Predictions of a model fitted to DFT for real and hypothetical materials:

[ML-HSE06 with spin–orbit coupling] AlxGa1−xAs (x = 0.5)–InxGa1−xP (x = 0.25) heterointerface on InP(001) (remark: this method failed a lab check): electron barrier from the first layer into the second = -0.2 eV
[an ML model of a dielectric-dependent hybrid with spin–orbit coupling] BaHf0.75Ti0.25O3/PbHfO3 on LaLu0.75Y0.25O3(001) (remark: this method failed a lab check): electron barrier from the first layer into the second = -0.1 eV
[ML-r2SCAN+rVV10 with HSE06 band edges] ZnWO4(010)/tetragonal GeO2(101): valence offset (film less substrate) = -0.1 eV
[an ML model of the study of adsorption in HSE06 (starting from r2SCAN's structures)] Bi2Lu3Te (P-3m1), (01-12) slab: adsorption energy of CO by HSE06 = -0.9 eV
[ML-DFT (r2SCAN)] a-Si0.92Mg0.08O0.96N0.64 (remark: a learned potential made the glass): estimated gap with tail states = 3.5 eV
[ML-DFT (r2SCAN)] Sc3Be/amorphous ZrO2 interface, with 7 O/nm² at the interface (remark: a learned potential made the glass; this method failed a lab check): effective work function = 3.5 eV
[an ML model of a dielectric-dependent hybrid with spin–orbit coupling] SrTixGe1−xO3 (x = 0.25)–KxNa1−xSbO3 (x = 0.5) heterointerface on Ba0.5Sr0.5TiO3(001) (remark: this method failed a lab check): hole barrier from the first layer into the second = 0.8 eV
[ML-rev-vdW-DF2] In7NdPr7KI4 (F222) (remark: 4f levels left out): estimated band gap = 0.0 eV